Machine-learning estimates for possibly hypothetical materials:

According to ML-r2SCAN, the (010) Al4PdO7 surface (space group C2/m, No. 12) (from the bulk band edges) has an ionization potential (IP) of 5.81 eV.

At the ML-HSE06 level, the (100) SrWO4 surface (space group I41/amd, No. 141) (from the bulk band edges) shows an ionization potential (IP) of 8.70 eV.

According to ML-HSE06, the (120) Al4TiC4 surface (space group P-1, No. 2) (from the bulk band edges) has an ionization potential (IP) of 4.69 eV.

According to ML-r2SCAN, the (001) SnGeO4 surface (space group I41/a, No. 88) (from the bulk band edges) has an ionization potential (IP) of 8.31 eV.